ML-r2SCAN predicts that tetragonal KLiZnP₂O₇ (I4̄m2, #119) has a r2SCAN band gap without spin-orbit coupling of 5.25 eV.
ML-r2SCAN gives orthorhombic Bi₂Ga₄O₈(O₂) (P2₁2₁2, #18) a r2SCAN band gap without spin-orbit coupling of 0.80 eV.